Estimates from a network trained on simulations for known or invented materials (not calculations)

Compound  Space group  Case  Theory  Remark  Result
Ta dissolved in Al at 700 K  -  -  ML-r2SCAN meta-GGA  -  ΔG<sub>seg</sub> (bulk → GB) -0.31 eV
LaGaCu<sub>4</sub>Sb<sub>6</sub>Pd<sub>4</sub>Pt<sub>8</sub>  #129  -  ML-r2SCAN meta-GGA  -  Drude plasma energy ħΩ_p 3.75 eV
ML arsenene on a ZrN(100) electrode  -  -  ML-r2SCAN+rVV10 with HSE06 band edges  this method failed a lab check  φ<sub>Bn</sub> 0.31 eV
As<sub>3</sub>PN<sub>4</sub>O<sub>4</sub>  #14  -  ML-r2SCANh  -  static dielectric constant ε<sub>0</sub> 6.05
La<sub>2</sub>O(SeO<sub>3</sub>)<sub>2</sub>  #32  -  ML-r2SCAN+rVV10  without LO-TO splitting  highest-frequency Γ mode without LO–TO splitting 835 cm⁻¹
C10H10BiN11  Cmc21  -  ML-HSE06 hybrid DFT  -  predicted band-gap energy 4.00 eV
La2Si2O7  P1  -  ML-r2SCAN meta-GGA  -  m<sub>h</sub>* 7.8 m₀
(0001)-oriented CaIrIn surface  #189  -  ML-r2SCAN meta-GGA  -  E<sub>ads</sub> of CH<sub>3</sub> (r2SCAN) 0.30 eV
CaScBi  #139  -  ML-DFT (PBEsol)  -  G 28.7 GPa
NdYB<sub>2</sub>N<sub>4</sub>  #155  -  ML-r2SCAN meta-GGA  -  bulk elastic modulus 158 GPa
BaSrLiReN<sub>4</sub>  #5  Pr on the Li site  ML-r2SCAN with HSE06 band edges  further charges may be stable; 4f levels left out  (+/0) CTL above the VBM 2.83 eV
Ca2BeCd3P4  P21/m  (001) surface  an ML model of the study of adsorption in HSE06+D4 (starting from r2SCAN's structures)  -  energy of adsorption of CH<sub>3</sub> from the D4-corrected HSE06 hybrid functional 0.99 eV
TaB–α-Ga<sub>2</sub>O<sub>3</sub>(0001) interface  -  -  ML-r2SCAN meta-GGA  -  energy per unit interface area 0.00 J m⁻²
Rb<sub>2</sub>SiO<sub>2</sub>(NH<sub>2</sub>)<sub>2</sub>  #14  -  ML-r2SCAN meta-GGA  -  high-frequency dielectric constant ε<sub>∞</sub> 2.56
(061)-oriented Pd<sub>3</sub>AsTe<sub>2</sub> surface  #63  -  ML-r2SCAN+rVV10  -  surface formation energy 0.61 J m⁻²
F dissolved in Au at 400 K  -  -  ML-r2SCAN meta-GGA  -  ΔG<sub>seg</sub> (bulk → GB) -0.50 eV
CaPdSn  #71  -  ML-r2SCAN meta-GGA  -  formation energy per atom -0.81 eV/atom
MgPt<sub>2</sub>Ga<sub>3</sub>  #65  -  ML-r2SCAN meta-GGA  -  predicted band-gap energy 0.00 eV
non-crystalline H-Si-N-B (30 at.% Si, 17 at.% N and 4 at.% B, balance H, 1.886 g/cc)  -  -  ML-r2SCAN+rVV10  a learned potential made the glass  tensile modulus 54 GPa
ScNi<sub>2</sub>–β-Ga<sub>2</sub>O<sub>3</sub>(010) interface  -  -  ML-r2SCAN meta-GGA  -  energy per unit interface area -1.03 J m⁻²
As<sub>2</sub>SiO<sub>5</sub>  #62  -  ML-r2SCAN meta-GGA  -  high-frequency dielectric constant ε<sub>∞</sub> 3.01
ScB<sub>2</sub>–ZnO(0001) interface  -  -  ML-r2SCAN with HSE06 band edges  this method failed a lab check  φ<sub>Bn</sub> -0.48 eV
Rb3GdBr6  C2  (210) surface  ML-r2SCAN meta-GGA  -  surface formation energy 0.13 J m⁻²
Cu  #225  Bi as a dilute alloying solute  ML-r2SCAN meta-GGA  -  ΔH<sub>sol</sub> (elemental solute reference) 1.93 eV